# Learned estimates of DFT results for real and hypothetical materials

[ML-r2SCAN on a learned potential's paths] GdPaHf6O16 [P1], Hf migration by the vacancy mechanism, charge: 1, path: the easiest: migration barrier = 3.18 eV
[ML-r2SCAN+rVV10 on a learned potential's paths] Al8As7P [F-43m], Al migration by the vacancy mechanism, charge: 3, path: the easiest: migration barrier = 1.92 eV
[ML-HSE06 on a learned potential's paths] ordered AlAs0.25P0.75 [Amm2], diffusion of interstitial aluminum, ion charge: 3, path: the easiest: migration barrier = 1.21 eV
[ML-r2SCAN on a learned potential's paths] Ta4Ag2O11 [C2/c], diffusion of interstitial oxygen, ion charge: -2, path: the easiest: migration barrier = 1.05 eV
[ML-r2SCAN on a learned potential's paths] AlInCd2O5 [P63/mmc], cadmium diffusion via vacancies, ion charge: 2, path: the easiest: migration barrier = 0.98 eV
[ML-r2SCAN on a learned potential's paths] Sr3WO6 [P21/c], Sr migration by the vacancy mechanism, charge: 2, path: the easiest: migration barrier = 1.04 eV
[ML-r2SCAN on a learned potential's paths] Ca3BO7As [Cm], calcium diffusion via vacancies, ion charge: 2, path: the easiest: migration barrier = 0.97 eV
[ML-HSE06 on a learned potential's paths] C14H20N2O2S [P21], O migration by the vacancy mechanism, charge: -2, path: the easiest: migration barrier = 1.17 eV
[ML-HSE06 on a learned potential's paths] RuInO4 [Pbcn], oxygen diffusion via vacancies, ion charge: -2, path: the easiest: migration barrier = 0.89 eV
[ML-HSE06 on a learned potential's paths] InSiTe3 [P-31m], tellurium diffusion via vacancies, ion charge: -2, path: the easiest: migration barrier = 1.31 eV
[ML-r2SCAN on a learned potential's paths] ordered Mg3Si0.5Ge0.5O5 [R-3m], oxygen diffusion via vacancies, ion charge: -2, path: the easiest: migration barrier = 1.43 eV
[ML-HSE06 on a learned potential's paths] Ca3Al3NbTi2O14 [P321], Ca migration by the vacancy mechanism, charge: 2, path: the easiest: migration barrier = 1.57 eV
[ML-r2SCAN on a learned potential's paths] SnZnNa2S4 [Immm], tin diffusion via vacancies, ion charge: 1, path: the easiest: migration barrier = 0.97 eV
[ML-HSE06 on a learned potential's paths] ZnMnFeF6 [P321], Zn migration by the vacancy mechanism, charge: 1, path: the easiest: migration barrier = 0.80 eV
[ML-r2SCAN+rVV10 on a learned potential's paths] ordered Ba0.6Ca0.4O [Cm], oxygen diffusion via vacancies, ion charge: -2, path: the easiest: migration barrier = 0.74 eV
[ML-HSE06 on a learned potential's paths] Cu2Bi2O5 [Pna21], copper diffusion via vacancies, ion charge: 2, path: the easiest: migration barrier = 1.33 eV